Estimated by a model fitted to DFT

- sapphire (Al$_2$O$_3$), complex formed by interstitial copper and interstitial vanadium: estimated hybrid DFT (HSE06) (remark: shallow levels aren't counted) (3+/4+) charge transition level below the CBM 6 eV